{"compound": "double-layer Mg2Sn", "method": "ML-r²SCAN+rVV10", "remark": "this method failed a lab check", "work of separation [J/m²]": 0.328}
{"compound": "Mo2O", "space_group": "Pmmn", "system": "(100) surface", "method": "ML-r²SCAN", "surface energy [J/m2]": 1.78}